Neural-network predictions (not calculations):

We ran ML-r2SCAN shifted to the HSE06 gap on Ga2S24TlV12 (space group Imm2) and found that its optical anisotropy Δn (589 nm) is 0.34.

We ran ML-r²SCAN on Al4Ni3Rh (space group P4/mmm) and found that its lowest energy among non-FM spin configurations, referenced to FM is 1 meV per magnetic atom.

We ran ML-r²SCAN on CaO8W2Y (space group P-1) and found that its C11 is 211 GPa.

We ran ML-r²SCAN on F24LaSb3Y2 (space group P1) and found that its electron polaron binding energy Ep is 243 meV.

We ran ML-r2SCAN+rVV10 shifted to the HSE06 gap on AcCl6Fr2K (space group Fm-3m) and found that its refractive index n (λ = 589 nm) is 1.66.

We ran ML-r²SCAN on ordered Sr0.5Ba1.5Ge (space group Pmc21) and found that its max. thickness-shear k² is 1.1 %.

When ordered BaZn0.5Hg0.5Si0.5Ge0.5 (space group Cmcm) is calculated with ML-r²SCAN, the density of states at the Fermi level is 0.195 per eV per atom.

We ran ML-r2SCAN+U shifted to the HSE06 gap on ZnCrSiO5 (space group P-1) and found that its optical anisotropy Δn (589 nm) is 1.01.

We ran ML-r²SCAN on BCo6Ni2 (space group P4/mmm) and found that its zero-point energy (ZPE) is 44.6 meV atom⁻¹.

When Au12Co6Ni15Pd4Pt18 (space group I4/mmm) is calculated with ML-r²SCAN, the C11 is 304 GPa.

We ran ML-r²SCAN on Au6PtCu2 (space group P42/mnm) and found that its DOS(EF) (with SOC) is 0.293 per eV per atom.

We ran ML-r2SCAN+rVV10 on Bi2CuNpSe5 (space group Pmmn) and found that its energy difference between the first and second conduction bands is 0.01 eV.

When Se7Si3Tl2 (space group P-1) is calculated with ML-r²SCAN, the C12 is 8 GPa.

When GaInMoSb2 (space group Pbcn) is calculated with ML-r2SCAN+rVV10, the reflectivity (550 nm) is 54.0 %.

We ran ML-r²SCAN on MnSi (space group P6/mmm) and found that its Poisson's ratio is 0.231.

We ran ML-r²SCAN on La2Nb2C3 (space group C2/m) and found that its Debye temperature from the first moment of the phonon density of states is 571 K.

When Ag40Ca15Rh (space group P1) is calculated with ML-r²SCAN, the E-modulus is 56 GPa.

When ClLi2 (space group P-31m) is calculated with ML-r²SCAN, the interband ε2 at 2 eV is 1.20.

When a-B–Ga–Sc–O (31.2 at.% B, 5.2 at.% Ga, 3.6 at.% Sc and 60 at.% O) is calculated with ML-r2SCAN with HSE06's shift (remark: a learned potential made the glass; this method failed a lab check), the n(633 nm) is 1.571.

When AgNb2O6 (space group P21/c) is calculated with ML-r²SCAN, the isochoric specific heat capacity (298 K) is 0.445 kJ/(kg K).

When FeIrLa2O6 (space group P-1) is calculated with ML-r2SCAN+U, the E(next same-spin CB) − E(lowest CB) is 0.14 eV.

We ran ML-r2SCAN+rVV10 on Se2SrZn (space group R3) (at T = 300 K) and found that its lattice heat conductivity is 0.91 W/mK.

We ran ML-r²SCAN on Br10Cd9O4 (space group P4/n) and found that its r²SCAN energy gap without spin-orbit interaction is 2.38 eV.

We ran ML-r²SCAN on La4MgGe6Rh2Au13 (space group Cm) and found that its interband ε2 at 0.5 eV is 73.